Properties predicted by machine learning for materials that may not exist (not simulated directly)

ML-r2SCAN+rVV10 gives the Ca2GeS4 (001) surface [I-42m, No. 121] a specific surface energy of 0.52 J m-2.